{"formula": "crystalline OsRu in contact with amorphous ZrO₂", "xc": "ML-r2SCAN", "remark": "a learned potential made the glass", "rigid work of separation [J m-2]": 1.75}
{"formula": "Na2Se·5H2O", "sg": "Cmcm", "xc": "ML-r²SCAN+rVV10", "formation enthalpy [eV/atom]": -1.16}
{"formula": "K₂HVO₄(110) surface", "sg": "C2/m", "xc": "ML-r2SCAN", "VBM depth below vacuum [eV]": 5.91}
{"formula": "Ag₅UCl₁₂", "sg": "P1̄", "xc": "ML-r²SCAN+rVV10", "bulk modulus K [GPa]": 21.5}
{"formula": "BaTi₃O₇", "sg": "R3", "xc": "ML-r²SCANh", "total (electronic + ionic) dielectric constant": 38.5}
{"formula": "Ga₁₆Te₂₆Se₅₈ glass", "xc": "ML-r²SCAN+D3", "remark": "a learned potential made the glass", "ΔEf [eV/atom]": -0.20}
{"formula": "Mg₂BeHgTe₄", "sg": "P1̄", "case": "H interstitial defect (Hᵢ), in the growth that favours it most", "xc": "ML-r²SCAN+rVV10 with HSE06 band edges", "remark": "further charges may be stable", "E_form (EF at midgap) [eV]": 1.73}
{"formula": "cubic SrZrO₃(110) covered by Tb₂O₂Te(101)", "xc": "ML-r²SCAN+rVV10 with HSE06 band edges", "remark": "4f levels left out", "band offset VBM(Tb₂O₂Te) − VBM(SrZrO₃) [eV]": 2.69}
{"formula": "Ba₃SrSb₂O₉", "sg": "P6₃/m", "xc": "ML-r2SCAN", "predicted band gap Eg [eV]": 4.15}
{"formula": "Mg₈Be₂SeS₉", "sg": "P1", "case": "temperature: 300", "xc": "ML-r2SCAN", "direction-averaged phonon thermal conductivity of the isotopically pure crystal at 300 K from the Boltzmann transport equation with r2SCAN [W m⁻¹ K⁻¹]": 13.5}
{"formula": "P₈C₉N₁₆O₁₈", "sg": "P1", "xc": "ML-r2SCAN", "predicted band gap Eg [eV]": 3.77}
{"formula": "Pm-3m TbHg(110) on Fdd2 Au2O3(010)", "xc": "ML-r²SCAN+rVV10 with HSE06 band edges", "remark": "this method failed a lab check; 4f levels left out", "electron barrier height [eV]": 1.03}